{"compound": "Ta2V2C3", "space_group": "R-3m", "system": "(10-17) surface", "method": "ML-DFT-r2SCAN", "electron work function [eV]": 4.0}
{"compound": "In0.75Ga0.25As0.8125Sb0.1875/Zn0.375Mg0.625Se0.875Te0.125 heterojunction grown on InP(001)", "method": "ML-HSE06 + SOC", "remark": "this method failed a lab check", "CBM of Zn0.375Mg0.625Se0.875Te0.125 relative to In0.75Ga0.25As0.8125Sb0.1875 [eV]": 0.9}
{"compound": "cubic rubidium chloride (100)/hexagonal Pd2Ge(10-11) interface", "method": "ML-r2SCAN+rVV10", "remark": "this method failed a lab check", "interfacial work of separation [J/m2]": 0.5}
{"compound": "Ru", "space_group": "Im-3m", "system": "dilute Ta solute", "method": "ML-DFT-r2SCAN", "solution energy relative to the elemental solute [eV]": -1.3}
{"compound": "β-Al0.75In0.5Ga0.75O3/β-Al0.5Ga1.5O3 on β-Al1.5In0.25Ga0.25O3(001)", "method": "an ML model of a dielectric-dependent hybrid + SOC", "remark": "this method failed a lab check", "VBM of β-Al0.75In0.5Ga0.75O3 relative to β-Al0.5Ga1.5O3 [eV]": 0.2}
{"compound": "LaY2Ga6W2N13", "space_group": "P1, no. 1", "method": "ML-DFT-r2SCAN", "static relative permittivity": 16}
{"compound": "W2NiIr", "space_group": "I-4m2, no. 119", "method": "ML-DFT-r2SCAN", "heat of formation [eV/atom]": -0.1}
{"compound": "tin(100) in contact with WSi-terminated pentatungsten trisilicide (110) (W5Si3 structure)", "method": "ML-r2SCAN+rVV10", "remark": "this method failed a lab check", "interfacial work of separation [J/m2]": 2.6}
{"compound": "KAgPb2Br6", "space_group": "R3", "method": "ML-DFT-HSE06", "predicted bandgap [eV]": 3.6}
{"compound": "BeCd4Se5", "space_group": "P3m1", "method": "ML-DFT-HSE06", "predicted bandgap [eV]": 1.7}
{"compound": "monoclinic Ni3Sn4(001)/rhombohedral GST124(0001) interface", "method": "ML-r2SCAN+rVV10", "remark": "this method failed a lab check", "interfacial work of separation [J/m2]": 0.7}
{"compound": "La2Mg6RhIr", "space_group": "R3m, no. 160", "method": "ML-DFT-r2SCAN", "ωp [eV]": 2.9}
{"compound": "GePd6RuAu2", "space_group": "R-3m, no. 166", "method": "ML-DFT-r2SCAN", "ωp [eV]": 3.8}
{"compound": "CrH16C13SO4", "space_group": "P1, no. 1", "method": "ML-DFT-HSE06", "predicted bandgap [eV]": 3.7}
{"compound": "melt-quenched amorphous SiAlON (27.9 at.% Si, 11.4 at.% Al, 36.4 at.% O and 24.3 at.% N)", "method": "ML-DFT-r2SCAN", "remark": "a learned potential made the glass", "static dielectric constant ε0": 6.9}
{"compound": "(310) BaLa2IrPdO8 surface", "space_group": "Pm-3m, no. 221", "method": "ML-DFT-r2SCAN", "E_surf [J/m2]": 1.2}